SnS2 (P21/c, No. 14), Cl dopant on a S site (Cl_S)
functional: ML-HSE
remark: further charges may be stable
transition level ε(+1/0) measured from the VBM: 2.04 eV

Zn11Cd2Ge3Se12S4 (Pmm2)
functional: ML-r2SCAN+rVV10
electron effective mass: 0.34 m₀